BaHBr(101)/RuSb₂(110) heterostructure by ML-r2SCAN+rVV10 with HSE06 band edges -> VBM of BaHBr relative to RuSb₂ -1.85 eV
BiOBr(001) on Ge(100) by ML-r2SCAN+rVV10 (remark: this method failed a lab check) -> W_sep 0.32 J m⁻²
CaAl₂O(LaO₃)₂ (R3̄c, no. 167), Caᵢ migration, ion charge: 2, path: the easiest by ML-HSE06 on a learned potential's paths -> migration energy ΔEm 0.68 eV
LaRh₂ on a β-Ga₂O₃(010) substrate by ML-r2SCAN with HSE06 band edges (remark: this method failed a lab check) -> electron barrier height 0.38 eV
Nb₂ScC (Cmcm, no. 63) by ML-DFT-PBEsol -> room-temperature resistivity 40.0 μΩ-cm
Ba2TiSe4 (I4/mmm) by ML-r2SCAN+rVV10 -> predicted bandgap 0.00 eV
VH₂(111) contact to TlInTe₂(100) by ML-r2SCAN+rVV10 with HSE06 band edges (remark: this method failed a lab check) -> electron barrier height -0.04 eV
amorphous Si86Mg14 oxide by ML-r2SCAN+rVV10 (remark: a learned potential made the glass) -> mass density 2.33 g/cm³
TlGeSe₃ (R3̄c, no. 167), (Se_Ge + Ge_Se) defect complex, charge: 0 by ML-DFT-r2SCAN -> energy cost of swapping two nearby atoms 2.22 eV
Rb₃AuO(110)/Si(111) heterostructure, lattice match 2 by ML-r2SCAN+rVV10 with HSE06 band edges -> VBM of Rb₃AuO relative to Si -0.05 eV
amorphous Hf53Zr34Al8Ti5 oxide by ML-r2SCAN+rVV10 (remark: a learned potential made the glass) -> mass density 7.47 g/cm³
Sm3ZnO (Cmcm), (311) surface by ML-r2SCAN+rVV10 -> γ_surf 1.23 J m⁻²